# Neural-network predictions for real and hypothetical materials (not simulated directly)

ML-DFT-PBEsol run on (40-1) monoclinic TiPd2 surface (space group C2/m) finished: work function = 4.5 eV
ML-r2SCAN+rVV10 run on (10-2) monoclinic HfTe3 surface (space group P21/m) finished: work function = 4.9 eV
ML-r2SCAN+rVV10 run on Ti19GeS36 (space group P-3m1), (10-11) surface finished: work function = 5.4 eV
ML-DFT-r2SCAN run on SrMgPd (space group Pnma), (210) surface finished: work function = 3.0 eV
ML-DFT-r2SCAN run on (101) tetragonal Au2Be surface (space group I4/mmm) finished: work function = 4.9 eV
ML-DFT-r2SCAN run on (10-1) monoclinic Sc6P2N surface (space group P21/c) finished: work function = 3.1 eV
ML-DFT-r2SCAN run on (021) monoclinic Al5Tl3 surface (space group C2/m) finished: work function = 3.9 eV
ML-r2SCAN+rVV10 run on (10-11) trigonal La2GdO3 surface (space group P-3m1) finished: work function = 2.8 eV